Machine-learning estimates, not calculations

When the (N_B–K_B) defect complex in hexagonal BN is calculated with estimated HSE06 (remark: shallow levels aren't counted), the transition level ε(−1/0) measured from the VBM is 2.55 eV.
We ran estimated HSE06 on the (P_Ga–C_O) defect complex in β-Ga2O3 (remark: shallow levels aren't counted) and found that its transition level ε(0/+1) measured from the VBM is 2.87 eV.